Surrogate-model predictions

Formula & Method & Remark & Result \\
\hline
yttrium(0001) deposited on tantalum pentoxide (100) (B-type pentoxide structure) & surrogate r2SCAN+rVV10 & this method failed a lab check: a work of adhesion's change between two substrates & reversible work per unit area to separate the interface into two free surfaces 2.42 J m-2 \\
nickel monoaluminide (110) deposited on barium oxide (110) (rock salt structure) & surrogate r2SCAN+rVV10 & this method failed a lab check: a work of adhesion's change between two substrates & reversible work per unit area to separate the interface into two free surfaces 1.32 J m-2 \\
orthorhombic platinum silicide (101) on an α-Al(111) substrate & surrogate r2SCAN+rVV10 & - & work per unit area to separate the interface into two free surfaces 2.57 J m-2 \\
hexagonal InGaO$_3$(0001) on a trigonal Cs$_2$PtC$_2$(10$\bar{1}$0) substrate & surrogate r2SCAN+rVV10 & - & work per unit area to separate the interface into two free surfaces 0.68 J m-2 \\